Properties predicted by machine learning

formula & theory & remark & electron barrier [eV] \\
\hline
Ti$_{2}$AlN on a SiGe(110) substrate & ML-r²SCAN with HSE06 band edges & this method failed a lab check & 0.54 \\